{"compound": "Sr3N2", "space_group": "C2/m", "method": "ML-r²SCAN", "mean electron effective mass [m_e]": 0.262}